formula, symmetry, method, result
SmPd5Au4, P4/m, ML-r2SCAN, plasma frequency ω_p 3.9 eV
Ni2Au5In5, C2/m, ML-r2SCAN, plasma frequency ω_p 5.6 eV
Ba2ZnGa5, Cmcm, ML-r2SCAN, plasma frequency ω_p 2.7 eV
Ir2Si3, Pnma, ML-r2SCAN, plasma frequency ω_p 3.1 eV
Zr3Nb6C8, P-62m, ML-r2SCAN, plasma frequency ω_p 3.0 eV
Ti2ZnAu, P4/mmm, ML-r2SCAN, plasma frequency ω_p 4.7 eV
Ti2Co2GeTe, Pmc21, ML-r2SCAN, plasma frequency ω_p 1.3 eV
Y3ZrTiCu11Pd2, P4/mmm, ML-r2SCAN, plasma frequency ω_p 3.2 eV
Zr4Ta5NiPd4, P4/mmm, ML-r2SCAN, plasma frequency ω_p 4.2 eV
V8MoTc2, C2/m, "ML-r2SCAN, from the Fermi surface", mean plasma frequency 5.2 eV
Sr4Ag3Au, P-4m2, ML-r2SCAN, plasma frequency ω_p 4.4 eV
YTiAu3, I4mm, ML-r2SCAN, plasma frequency ω_p 2.8 eV
MgZr2Cu4Si4, Cm, ML-r2SCAN, plasma frequency ω_p 2.8 eV
HoCo4Y4, P42/nmc, ML-r2SCAN, plasma frequency ω_p 2.0 eV
Ba12Mg2Nb6Zn9Ir, P-6m2, ML-r2SCAN, plasma frequency ω_p 1.7 eV
MgZnGa2, P4/mmm, ML-r2SCAN, plasma frequency ω_p 9.9 eV
Rh2MnCo, Fm-3m, ML-r2SCAN, plasma frequency ω_p 5.3 eV
Ni2TeS3, P4332, ML-r2SCAN, Drude plasma frequency calculated with r2SCAN 1.4 eV
Pd2NbAl, Fm-3m, ML-r2SCAN, plasma frequency ω_p 4.4 eV
Cr2Co2NiPtAl2, P-4m2, ML-r2SCAN, plasma frequency ω_p 2.7 eV
Pt2FeAl, Pmmm, ML-r2SCAN, plasma frequency ω_p 5.3 eV
YHfPd4, C2/m, ML-r2SCAN, plasma frequency ω_p 4.5 eV
Ru5MnSi4, P4/mmm, ML-r2SCAN, plasma frequency ω_p 4.4 eV
Ca2RuGa, P21/m, ML-r2SCAN, plasma frequency ω_p 3.0 eV